These calculated values have been blurred a little, so none is exact.

Next is C on Ga's site next to a vacancy of Ga in wurtzite GaN (P63mc), where approximate hybrid DFT (HSE06) puts the transition level ε(-/2-) measured down from the CBM at 1.07 eV.
Based on approximate hybrid DFT (HSE06), the transition level ε(2-/4-) measured down from the CBM for the Ta$_\text{Hf}$-Ga$_\text{Hf}$ associate in ordered Hf$_{0.5}$Zr$_{0.5}$O$_2$ (Pc, chemically ordered alloy) (remark: some electrons of Ga_Hf–Ta_Hf(-4) may be the host's own; the host may rearrange around Ga_Hf–Ta_Hf(-4)) is estimated at about 0.83 eV.
System: the F$_\text{i}$-Be$_\text{Ga}$ associate in hexagonal gallium(III) nitride (remark: Be_Ga–F_i can rearrange into a lower defect); functional: approximate hybrid DFT (HSE06); transition level ε(0/-) measured down from the CBM: about 1.50 eV.
According to approximate hybrid DFT (HSE06), the transition level ε(-/3-) measured down from the CBM for the H$_\text{i}$-Va$_\text{Hf}$ associate in ordered Hf$_{0.5}$Zr$_{0.5}$O$_2$ (Pc, chemically ordered alloy) equals 4.46 eV.
Approximate hybrid DFT (HSE06) | Cl on C's site next to Si on C's site in 4H-SiC (P63mc) | transition level ε(+/0) measured down from the CBM | 0.5 eV
If you need the transition level ε(+/0) measured down from the CBM for the F$_\text{i}$-Lu$_\text{Hf}$ associate in m-hafnium dioxide (remark: Lu_Hf–F_i(+1) can rearrange into a lower defect; the host may rearrange around Lu_Hf–F_i(+1); a lower state of Lu_Hf–F_i(+1) may be missing; Lu_Hf–F_i(0) can rearrange into a lower defect; the host may rearrange around Lu_Hf–F_i(0); Lu_Hf–F_i can rearrange into a lower defect), approximate hybrid DFT (HSE06) gives 5.3 eV.
In the case of C on Si's site next to a vacancy of Si in diamond cubic Si (Fd-3m), the transition level ε(+/0) measured down from the CBM from approximate hybrid DFT (HSE06) is about 1.05 eV.
For a system consisting of Al on Hf's site next to La on Hf's site in HfZrO4 (Pc, an ordered alloy) (remark: the host may rearrange around Al_Hf–La_Hf(+1); the host may rearrange around Al_Hf–La_Hf(0)), the approximate hybrid DFT (HSE06) transition level ε(+/0) measured down from the CBM is 5.05 eV.
The approximate hybrid DFT (HSE06) result for the transition level ε(-/2-) measured down from the CBM of the Hf$_\text{Y}$-F$_\text{O}$ associate in C-type yttrium(III) oxide is -0.08 eV.
With the approximate hybrid DFT (HSE06) functional, the transition level ε(+/0) measured down from the CBM for the In$_\text{Zn}$-Cu$_\text{Zn}$ associate in zincite (zinc(II) oxide) works out to about -0.2 eV.
Approximate hybrid DFT (HSE06) predicts the transition level ε(+/0) measured down from the CBM for Be on Al's site next to Mg on Al's site in wurtzite AlN (P63mc) to be about 5.5 eV.
According to approximate hybrid DFT (HSE06), the transition level ε(-/2-) measured down from the CBM for the Zr$_\text{Al}$-Y$_\text{Al}$ associate in α-aluminium oxide (R$\bar{3}$c) (remark: some electrons of Y_Al–Zr_Al(-2) may be the host's own) equals -0.19 eV.
